According to ML-DFT (r2SCAN), Ca₂Au (I4/mcm) has a compression modulus of 38.3 GPa.